{"compound": "Hf₂Co₃Si₆Ni₄B₂", "space_group": "Cmmm, No. 65", "method": "ML-r²SCAN", "width of hyperbolic range [eV]": 0.000}
{"compound": "Ra₃SeF₃", "space_group": "R-3, No. 148", "method": "ML-r²SCAN+rVV10", "hole density of states mass [m_e]": 8.7}
{"compound": "Rb₂B₃RuCl₅O₅", "space_group": "P-1, No. 2", "method": "ML-HSE", "predicted least direct gap [eV]": 2.78}
{"compound": "Fe2V3O8", "space_group": "Cmc21", "system": "neutral Fe vacancy, Fe-rich", "method": "ML-r²SCAN", "unrelaxed formation energy [eV]": 3.48}